compound	space group	system	method	remark	result
LiCuHgHfO4	P2/c, #13	-	ML-DFT-r2SCAN	-	static dielectric constant κ 13
Ba3Al2Sn3Sb2As3N3	C2/m, #12	at T = 300 K	ML-DFT-r2SCAN	-	κL (isotopically pure) 2.7 W/(m·K)
CuZn(110) in contact with TaC(110) (rock salt type)	-	-	ML-r²SCAN+rVV10	this method failed a lab check	ideal work of separation 3.4 J/m²
P63/mmc Ti2AlN(0001) on F-43m CdTe(110)	-	-	ML-r²SCAN+rVV10 with HSE06 band edges	this method failed a lab check	n-type Schottky barrier height -0.2 eV
Ce4Si3S12	P4_3, #78	-	ML-DFT-HSE06	-	ion-clamped dielectric constant 5.3
Ca4(O2)F6	P63/mmc	(10-12) surface, from the bulk band edges	ML-r²SCAN+rVV10	-	ionization potential 5.0 eV
Si0.62Sc0.34Ti0.04O1.29N0.36 glass	-	-	ML-DFT-r2SCAN	a learned potential made the glass	ΔEf -2.7 eV per atom
SiO2-Sc2O3-MgO glass (molar ratio 76.2:10.5:13.3)	-	-	ML-DFT-r2SCAN	a learned potential made the glass	predicted energy gap including band tails 4.4 eV
Ag	Fm-3m	dilute Sb solute	ML-DFT-r2SCAN	-	solution energy E_sol (elemental solute reference) 0.2 eV
GeO2	P-1	(010) surface	ML-DFT-r2SCAN	-	surface energy σ 0.9 J/m²
HgCd2S3	Cc, #9	-	ML-r²SCAN+rVV10	-	B0 63 GPa
Nb3Sb–HfSiO4 interface	-	-	ML-DFT-r2SCAN	a learned potential made the glass	unrelaxed work of separation 0.7 J/m²
Ba3Al2F12	Pnnm, #58	Si on the Al site (Si_Al)	ML-DD-RSH-CAM	further charges may be stable	(+1/0) CTL above the VBM 9.0 eV
RbCaF3	Pnma	Li on Ca's site	ML-r²SCAN with HSE06 band edges	further charges may be stable	(+1/0) CTL above the VBM 1.3 eV
CaZnO2	P3_121, #152	-	ML-r²SCAN+U	-	modulus of rigidity (G) 29 GPa
KFe11O17	P63/mmc	(10-10) surface, from the bulk band edges	ML-DFT-HSE06	-	ionization potential 6.4 eV
Fe6RhPd5	Immm, #71	-	ML-DFT-r2SCAN	-	B0 183 GPa
LuAlSe3	I4_1/amd, #141	-	ML-r²SCAN+rVV10, without spin-orbit coupling, over all directions	-	electron effective mass 0.5 m_e
C27H20Br2O3	P1, #1	-	ML-DFT-r2SCAN	-	effective hole mass 12 m_e
Sr2Y2O5	Cmcm	interstitial Y	ML-DFT-HSE06	further charges may be stable	(+1/0) CTL above the VBM 4.9 eV
SrAl2GeO6	R-3, #148	-	ML-DFT-r2SCAN	-	B0 133 GPa
LiBaAs	P-6m2, #187	-	ML-r²SCAN and r²SCAN+rVV10	-	static dielectric constant κ 19
HfRuAl(100) surface	Amm2, #38	-	ML-DFT-r2SCAN	-	DFT-r2SCAN adsorption energy of atomic oxygen -2.1 eV
Fe2OF4	Amm2, #38	-	ML-r²SCAN+U	-	B0 106 GPa
Hg2AuPO4	Pbam	at 300 K	ML-DFT-r2SCAN	-	κL (isotopically pure) 1.6 W/(m·K)
Se76Ge14Sb10 glass	-	-	ML-DFT-HSE06	a learned potential made the glass	predicted Eg excluding tail states 2.1 eV
CdGaSbS	Pmn2_1, #31	-	ML-DFT-HSE06	-	predicted bandgap 1.1 eV
BiZnMnF6	P-31c	-	ML-r²SCAN+U	-	modulus of rigidity (G) 23 GPa
Li4IrPtGa2	R3m, #160	-	ML-DFT-r2SCAN	-	predicted bandgap 0.0 eV
PdH/Ga2AsSb(110) interface	-	-	ML-DFT-r2SCAN	-	interfacial energy σ -0.3 J/m²
Ag(111) in contact with MoSi-terminated Mo3Si(001) (A15 type)	-	-	ML-r²SCAN+rVV10	this method failed a lab check	ideal work of separation 2.5 J/m²
Ba2TaGaFeCu2O10	Pc, #7	-	ML-DFT-HSE06	-	predicted bandgap 1.4 eV